Na7CdGa7Se9S7 [P-1] by ML-r²SCAN → shear modulus 13 GPa
Mn2Pt3Au4 [C2/m] by ML-r²SCAN → shear modulus 50 GPa
CuAu4 [I4/mmm] by ML-r²SCAN → shear modulus 22 GPa
RbNaHfSe3 [Imma] by ML-r2SCAN+rVV10 → shear modulus 20 GPa
K4ZnBi2 [C2221] by ML-r2SCAN+rVV10 → shear modulus 7 GPa
Sr2YZnTl6 [P4mm] by ML-r²SCAN → shear modulus 17 GPa
Ba3Sb2P [P-62m] by ML-r2SCAN+rVV10 → shear modulus 17 GPa
Ga6Ni3Pd16Rh8 [Amm2] by ML-GGA-PBEsol → shear modulus 66 GPa
Sc4Ir3Pd [Pm] by ML-r²SCAN → shear modulus 47 GPa
ordered Hf0.25Zr0.75C [P4/mmm] by ML-r²SCAN → shear modulus 179 GPa
CaIn5O8 [I41/a] by ML-r²SCAN → shear modulus 43 GPa
Ca2La8Sn15Rh15 [P4/mmm] by ML-r²SCAN → shear modulus 41 GPa